# Output of a DFT surrogate for known or invented materials

amorphous B<sub>0.55</sub>Si<sub>0.41</sub>Ge<sub>0.04</sub>O<sub>1.73</sub>; ML-r2SCAN with HSE06's shift (remark: a learned potential made the glass; this method failed a lab check); estimated Tauc bandgap E<sub>g</sub> 7.29 eV
amorphous S<sub>0.54</sub>Ge<sub>0.37</sub>Te<sub>0.09</sub>; ML-r2SCAN with HSE06's shift (remark: a learned potential made the glass; this method failed a lab check); estimated Tauc bandgap E<sub>g</sub> 1.54 eV
amorphous As44Ga10Se46; ML-r2SCAN with HSE06's shift (remark: a learned potential made the glass; this method failed a lab check); estimated Tauc bandgap E<sub>g</sub> 1.31 eV
amorphous La₀.₉₅Sc₀.₀₅OxNy (N/(N+O) = 0.18); ML-r2SCAN with HSE06's shift (remark: a learned potential made the glass; this method failed a lab check); estimated Tauc bandgap E<sub>g</sub> 3.06 eV
amorphous Ge<sub>0.37</sub>Te<sub>0.31</sub>P<sub>0.2</sub>As<sub>0.12</sub>; ML-r2SCAN with HSE06's shift (remark: a learned potential made the glass; this method failed a lab check); estimated Tauc bandgap E<sub>g</sub> 0.37 eV
amorphous S<sub>0.44</sub>Se<sub>0.43</sub>Ge<sub>0.13</sub>; ML-r2SCAN with HSE06's shift (remark: a learned potential made the glass; this method failed a lab check); estimated Tauc bandgap E<sub>g</sub> 1.94 eV
amorphous La45Ti40Ta15 oxide; ML-r2SCAN with HSE06's shift (remark: a learned potential made the glass; this method failed a lab check); estimated Tauc bandgap E<sub>g</sub> 4.56 eV
amorphous Al<sub>0.52</sub>Hf<sub>0.26</sub>Zr<sub>0.22</sub>O<sub>1.74</sub>; ML-r2SCAN with HSE06's shift (remark: a learned potential made the glass; this method failed a lab check); estimated Tauc bandgap E<sub>g</sub> 5.51 eV
amorphous W<sub>0.41</sub>Ba<sub>0.34</sub>Ti<sub>0.25</sub>O<sub>2.07</sub>; ML-r2SCAN with HSE06's shift (remark: a learned potential made the glass; this method failed a lab check); estimated Tauc bandgap E<sub>g</sub> 4.42 eV
amorphous Te<sub>0.62</sub>S<sub>0.32</sub>Sb<sub>0.06</sub>; ML-r2SCAN with HSE06's shift (remark: a learned potential made the glass; this method failed a lab check); estimated Tauc bandgap E<sub>g</sub> 0.60 eV
amorphous Ta37P27Al22Ca14 oxide; ML-r2SCAN with HSE06's shift (remark: a learned potential made the glass; this method failed a lab check); estimated Tauc bandgap E<sub>g</sub> 5.17 eV
amorphous Sn<sub>0.75</sub>S<sub>0.22</sub>Ga<sub>0.03</sub>; ML-r2SCAN with HSE06's shift (remark: a learned potential made the glass; this method failed a lab check); estimated Tauc bandgap E<sub>g</sub> 0.27 eV
amorphous As36S33Te31; ML-r2SCAN with HSE06's shift (remark: a learned potential made the glass; this method failed a lab check); estimated Tauc bandgap E<sub>g</sub> 1.04 eV
amorphous hafnium aluminum yttrium oxynitride (Hf<sub>0.71</sub>Al<sub>0.2</sub>Y<sub>0.09</sub>O<sub>1.304</sub>N<sub>0.368</sub>); ML-r2SCAN with HSE06's shift (remark: a learned potential made the glass; this method failed a lab check); estimated Tauc bandgap E<sub>g</sub> 3.99 eV
amorphous Ge23Te70Se7; ML-r2SCAN with HSE06's shift (remark: a learned potential made the glass; this method failed a lab check); estimated Tauc bandgap E<sub>g</sub> 0.65 eV
amorphous Ta<sub>0.86</sub>Mg<sub>0.14</sub>O<sub>2.29</sub>; ML-r2SCAN with HSE06's shift (remark: a learned potential made the glass; this method failed a lab check); estimated Tauc bandgap E<sub>g</sub> 4.70 eV